Estimated by a model fitted to DFT

Compound; Symmetry; System; Method; Remark; Result
4H-silicon carbide; -; Co–Cr complex (Co_i–Cr_i); ML-hybrid DFT (HSE06); -; pairing energy for (Co_i–Cr_i)^{+2} from Co_i^{+1} + Cr_i^{+1} (positive means attraction) 0.12 eV
HZO; Pc; Se–N complex (Se_O–N_i), an ordered alloy; estimated hybrid DFT (HSE06); -; pairing energy for Fermi level at the host's own trapped hole's level (positive means attraction) -3.02 eV
zinc-blende GaAs; F-43m; Ag on Ga's site next to Al on Ga's site; surrogate hybrid DFT (HSE06); -; pairing energy for (Ag_Ga–Al_Ga)^{-2} from Ag_Ga^{-2} + Al_Ga^{0} (positive means attraction) 0.01 eV
rutile tin dioxide; -; Na–Sb complex (Na_Sn–Sb_Sn); ML-hybrid DFT (HSE06); shallow levels aren't counted; (-1/-2) thermodynamic transition level above the valence band edge 1.32 eV
monoclinic HfO2; P21/c; Nb on Hf's site next to W on Hf's site; surrogate hybrid DFT (HSE06); shallow levels aren't counted; acceptor ionization energy (0/-1) 4.49 eV
AlN; P63mc; As migration by the interstitial mechanism, wurtzite, charge +1; ML-DFT (r2SCAN); -; migration barrier 1.21 eV
zinc-blende SiGe; F-43m; B on Si's site next to Be on Ge's site, an ordered alloy; surrogate hybrid DFT (HSE06); -; pairing energy for (B_Si–Be_Ge)^{-1} from B_Si^{-1} + Be_Ge^{-2} + 2 h⁺ (positive means attraction) -0.61 eV
gallium nitride; -; vacancy–vacancy complex (V_Ga–V_Ga); ML-predicted hybrid DFT (HSE06); shallow levels aren't counted; (+2/+1) thermodynamic transition level above the valence band edge 0.35 eV